Learned estimates of DFT results for known or invented materials

At the ML-HSE06 + spin-orbit coupling level, the junction between Ge0.875Si0.125 and Ge0.125Si0.875, coherently strained to (110)-oriented Ge (remark: this method failed a lab check) shows a conduction band step from Si0.125Ge0.875 to Si0.875Ge0.125 of -0.39 eV.
According to ML-r²SCAN+rVV10 with HSE06 band edges, Fm-3m LuS(100) on P-4m2 AlGaAs2(001) [zincblende (100)], fit 3 (remark: this method failed a lab check) has an n-type Schottky barrier height of 0.76 eV.